These calculated values have been blurred a little, so none is exact

Task: estimate the approximate HSE06 result for one Ge atom in place of a host Zr atom and N on the O sublattice on neighbouring sites in monoclinic ZrO2.
Answer: binding energy (positive if they attract) (Ge_Zr(0) + N_O(+4) → Ge_Zr–N_O(+4)) 1.61 eV

Task: estimate the approximate HSE06 result for the Be_Al-Ge_Al pair in w-AlN.
Answer: binding energy at E_F = mid-gap 0.53 eV

Task: estimate the approximate HSE06 result for a nearest-neighbor pair of Hf on the Ga site and a C_O substitution in β-Ga2O3.
Answer: stabilization energy of the pair in C_O(0) + Hf_Ga(+1) → C_O–Hf_Ga(+1) -0.64 eV

Q: What does approximate HSE06 give for a nearest-neighbor pair of a N_i interstitial and an extra, interstitial H atom in monoclinic HfO2 (remark: the host may rearrange around H_i–N_i(-4); H_i–N_i(-4) may not be converged; H_i–N_i can rearrange into a lower defect; N_i(-3) can rearrange into a lower defect; the host may rearrange around N_i(-3); N_i can rearrange into a lower defect)?
A: The pair binding energy for a Fermi level at the conduction band's bottom is 0.12 eV.

Q: What does approximate HSE06 give for As substituting for Si immediately neighbouring P occupying one Si site in 4H-SiC?
A: The reaction energy gain for As_Si(+1) + P_Si(+1) → As_Si–P_Si(+2) is -0.67 eV.

Task: estimate the approximate HSE06 result for B substituting for Ga next to the Ga vacancy in zinc-blende GaAs (remark: B_Ga–v_Ga can rearrange into a lower defect; v_Ga can rearrange into a lower defect).
Answer: E_B (neutral) -0.03 eV

Q: What does approximate HSE06 give for the Sn_C-C_i complex in C (Fd-3m) (remark: Sn_C–C_i(0) may not be converged)?
A: The neutral complex dissociation energy is 1.42 eV.